# Predictions of a model fitted to DFT for known or invented materials

formula & symmetry & system & theory & remark & result \\
\hline
Y$_{6}$C$_{2}$AsS$_{3}$ & C2/m, #12 & (11$\bar{2}$) surface & ML-DFT-r2SCAN & - & E$_{vac}$ − E$_{F}$ 2.82 eV \\
Si$_{2}$Y$_{2}$O$_{7}$/3C-SiC insulator-semiconductor interface & - & - & ML-r2SCAN with hybrid band edges & a learned potential made the glass; this method failed a lab check & electron tunneling barrier 3.17 eV \\
AlNSBr3 & P21/c & - & ML-r2SCAN+rVV10 & - & estimated bandgap energy 2.18 eV \\
CuAs$_{5}$Se$_{4}$S$_{4}$ & P$\bar{4}$2m, #111 & - & ML-r2SCAN+rVV10 & without LO-TO splitting & highest-frequency Γ mode without LO–TO splitting 364 cm^-1 \\
non-crystalline Al$_{19.8}$Si$_{15}$La$_{4.7}$O$_{47.8}$N$_{12.7}$ & - & - & an ML model of a learned potential & - & ρ 3.34 g/cc \\
tetragonal Ni$_{3}$P(110)/chalcopyrite CuBS$_{2}$(110) interface & - & - & ML-r2SCAN+rVV10 with HSE06 band edges & this method failed a lab check & n-type SBH 1.50 eV \\
K$_{7}$LiHf$_{22}$Te$_{48}$ (potassium lithium hafnium telluride) & P1, #1 & - & ML-DFT-HSE06 & - & estimated bandgap energy 0.69 eV \\
Ag$_{3}$Ir intermetallic & P2$_{1}$/m, #11 & - & ML-DFT-r2SCAN & - & ΔE$_{f}$ 0.14 eV/atom \\